Estimates, from a fitted model

For each compound: ML-estimated melting point [K]; ML-estimated volume per atom [Å³/atom]; ML-estimated θ_D [kelvin]; ML-estimated hardness [GPa]; ML-estimated highest optical phonon frequency [cm⁻¹]
HfTi2: 1864 19.3 286 2.76 203
P5O2: 764 18.9 316 5.8 848
InSb2: 670 29 181 2.00 153
ZnSb2 (Fd-3m, cubic): 800 29 234 2.94 209
CaCoSn3: 1009 23 235 2.95 241
Hf3Hg: 1909 21 232 4.07 196
Eu2HoPBr4: 1228 31 174 1.54 227
Ag2CdGeO4: 1171 14.6 198 2.89 749
K3NdF6: 1278 19.0 283 1.12 426
Cu2SiO4: 1477 10.6 479 7.4 955
Pca21 SOF2: 159 16.5 160 0.85 1200
Ba2Mg3H10: 1005 12.9 400 3.29 1382
K0.49Cs0.51Cl: 921 35 175 0.149 144
Ta5Ge3: 2445 16.5 346 9.3 294
Cmcm LaFe: 1106 24 185 2.02 214
K3LaBr6: 895 37 146 0.432 182
Sr2HgF6: 1257 15.4 277 1.46 387
NiBi2Se4: 1001 24 174 1.25 205
ZrSb: 1982 24 300 4.42 227
Al5Ge4 (Pnma, orthorhombic): 866 20 376 4.39 347
RbMn2Se3: 1233 27 171 1.19 241
GdGa5Pt: 1275 18.5 281 3.83 248
Cr15S22: 1564 16.5 424 6.3 373
RbPdBr3: 721 31 133 0.77 239